# Output of a DFT surrogate for known or invented materials (not simulated directly)

ML-r2SCAN+rVV10 run on Pd(111) on top of TiO2(110) (brookite type) (remark: this method failed a lab check) finished: work of separation = 0.99 J/m²
ML-r2SCAN+rVV10 run on Fe(110) on B-ended W2B(001) (CuAl2 structure) (remark: this method failed a lab check) finished: work of separation = 4.90 J/m²
ML-r2SCAN+rVV10 run on Zr(0001) on top of δ-MoN-structured MoN(10−10) (remark: this method failed a lab check) finished: work of separation = 4.36 J/m²
ML-r2SCAN+rVV10 run on Ag(001) on top of lithiophosphate-structured Li3PO4(010) (remark: this method failed a lab check) finished: work of separation = 0.50 J/m²
ML-r2SCAN+rVV10 run on Cd(0001) on top of matlockite-structured BiOCl(001) (remark: this method failed a lab check) finished: work of separation = 0.32 J/m²
ML-r2SCAN+rVV10 run on La(111) on top of rock salt-structured KCl(001) (remark: this method failed a lab check) finished: work of separation = 0.39 J/m²
ML-r2SCAN+rVV10 run on Pt(111) on WSi2(110) (molybdenum disilicide structure) (remark: this method failed a lab check) finished: work of separation = 4.78 J/m²
ML-r2SCAN+rVV10 run on CuPd(110) on Zr-ended Zr2SnC(0001) (211 MAX structure) (remark: this method failed a lab check) finished: work of separation = 4.56 J/m²